Estimated by a model fitted to DFT

ML-predicted HSE gives Zr_Cd-Ca_Cd in cadmium telluride (CdTe) a binding energy (positive if they attract) (between neutral defects) of 0.05 eV.